Predictions of a model fitted to DFT for materials that may not exist (not simulated directly):

ML-r²SCAN+rVV10 predicts that amorphous Nb0.24As0.12Se0.53S0.11 (remark: a learned potential made the glass) has a formation energy E_f of -0.56 eV atom⁻¹.